Surrogate-model predictions

{"formula": "hexagonal elemental ruthenium (Ru)", "sg": "P63/mmc, #194", "case": "diffusion of the Sr_Ru-V_Ru complex, hcp", "xc": "ML-r2SCAN meta-GGA", "migration barrier [eV]": 2.67}
{"formula": "monoclinic hafnium(IV) oxide (HfO2)", "sg": "P21/c, #14", "case": "manganese diffusing interstitially, monoclinic, charge state +4", "xc": "estimated r2SCAN meta-GGA", "migration barrier [eV]": 2.65}
{"formula": "Ta", "sg": "Im-3m", "case": "In migration by the vacancy mechanism, bcc, on Ta's site, paired with a vacancy of Ta", "xc": "surrogate r2SCAN meta-GGA", "migration barrier [eV]": 0.98}
{"formula": "BAs", "sg": "F-43m", "case": "Hf migration by the interstitial mechanism, zinc-blende, charge +2", "xc": "ML-estimated r2SCAN meta-GGA", "migration barrier [eV]": 2.46}
{"formula": "monoclinic ordered Hf0.5Zr0.5O2", "sg": "Pc, #7", "case": "iron diffusing interstitially, ordered ferroelectric, charge state +3", "xc": "ML-estimated r2SCAN meta-GGA", "migration barrier [eV]": 2.51}
{"formula": "hexagonal tungsten(IV) selenide (WSe2)", "sg": "P63/mmc, #194", "case": "sulfur diffusing interstitially, bulk 2H, charge state 0", "xc": "ML-estimated r2SCAN meta-GGA", "migration barrier [eV]": 1.02}
{"formula": "YOF", "sg": "R-3m", "case": "Ta migration by the interstitial mechanism, rhombohedral, charge +3", "xc": "surrogate r2SCAN meta-GGA", "migration barrier [eV]": 1.75}
{"formula": "monoclinic zirconium(IV) oxide (ZrO2)", "sg": "P21/c, #14", "case": "titanium diffusing interstitially, monoclinic, charge state +1", "xc": "ML-r2SCAN meta-GGA", "migration barrier [eV]": 2.75}
{"formula": "cubic indium monophosphide (InP)", "sg": "F-43m, #216", "case": "bismuth diffusing interstitially, zinc-blende, charge state +1", "xc": "ML-estimated r2SCAN meta-GGA", "migration barrier [eV]": 1.03}
{"formula": "orthorhombic disilicon dinitride oxide (Si2N2O)", "sg": "Cmc21, #36", "case": "diffusion of the C_N-V_N complex, orthorhombic, charge state -2", "xc": "estimated r2SCAN meta-GGA", "migration barrier [eV]": 4.4}
{"formula": "cubic cadmium(II) telluride (CdTe)", "sg": "F-43m, #216", "case": "zirconium diffusing interstitially, zinc-blende, charge state +4", "xc": "ML-predicted r2SCAN meta-GGA", "migration barrier [eV]": 1.49}
{"formula": "cubic gallium monophosphide (GaP)", "sg": "F-43m, #216", "case": "diffusion of the La_Ga-V_Ga complex, zinc-blende, charge state -3", "xc": "estimated r2SCAN meta-GGA", "migration barrier [eV]": 2.5}